Machine-learning estimates, not calculations

Calculations on NaCl(110) grown on Sb2S3(100) with ML-estimated r²SCAN+rVV10 yield a work of separation of 0.28 J/m².
With ML-estimated r²SCAN+rVV10, we obtain for C2/m MgMoO4(110) on P42/mnm GeO2(101) a work of separation of 1.07 J/m².
Calculations on TaSe3(001) grown on Nb3Se4(10-10) with ML-estimated r²SCAN+rVV10 yield a work of separation of 1.41 J/m².
Calculations on TiAlN2(001) [rock salt (100)] grown on LaBr3(10-10) with ML-estimated r²SCAN+rVV10 (remark: this method failed a lab check: work of separation) yield a work of separation of 0.68 J/m².
Calculations on Hf3Al3C5(0001) grown on TmTl(111) with ML-estimated r²SCAN+rVV10 yield a work of separation of 2.39 J/m².
With ML-estimated r²SCAN+rVV10, we obtain for Fe(111) grown on Ge2As2Te5(0001) (remark: this method failed a lab check: work of separation) a work of separation of 2.28 J/m².
Calculations on VRh3(100) grown on Pb(100) with ML-estimated r²SCAN+rVV10 yield a work of separation of 2.62 J/m².
With ML-estimated r²SCAN+rVV10, we obtain for Cu(111) grown on GeF2(101) (remark: this method failed a lab check: work of separation) a work of separation of 0.79 J/m².